Surrogate-model predictions

crystal  theory  remark  density ρ [g cm⁻³]
a-(Al2O3)0.613(La2O3)0.189(SrO)0.198  ML-r²SCAN+rVV10  a learned potential made the glass  4.08
Ni82Zn9Ta9 metallic glass (at.%)  ML-r²SCAN  a learned potential made the glass  10.20
a-(SiO2)0.42(ZrO2)0.37(HfO2)0.21  ML-r²SCAN+rVV10  a learned potential made the glass  4.83
Mg78Ba22 metallic glass (at.%)  ML-r²SCAN  a learned potential made the glass  2.89
a-(Al2O3)0.418(SrO)0.539(SiO2)0.043  ML-r²SCAN+rVV10  a learned potential made the glass  3.58
a-(Al2O3)0.443(La2O3)0.296(TiO2)0.261  ML-r²SCAN+rVV10  a learned potential made the glass  4.54
amorphous Ga34Hf29Zr28Mo9 oxide  ML-r²SCAN+rVV10  a learned potential made the glass  6.57
amorphous Fe29Co43Ge28  ML-r²SCAN  a learned potential made the glass  8.29
a-(HfO2)0.78(Al2O3)0.171(Nb2O5)0.049  ML-r²SCAN+rVV10  a learned potential made the glass  7.71
Cu75Si25 metallic glass (at.%)  ML-r²SCAN  a learned potential made the glass  7.48
a-(SiO2)0.802(P2O5)0.13(ZrO2)0.068  ML-r²SCAN+rVV10  a learned potential made the glass  2.43
glassy Zr0.42W0.39Ga0.19O2.295  ML-r²SCAN+rVV10  a learned potential made the glass  5.55
a-(Y2O3)0.62(Ta2O5)0.38  ML-r²SCAN+rVV10  a learned potential made the glass  6.59
amorphous Co75B18Nb7  ML-r²SCAN  a learned potential made the glass  8.46
a-(SiO2)0.91(B2O3)0.058(SrO)0.032  ML-r²SCAN+rVV10  a learned potential made the glass  2.25
a-Hf0.64Al0.22Y0.14O1.279N0.361  ML-r²SCAN+rVV10  a learned potential made the glass  7.96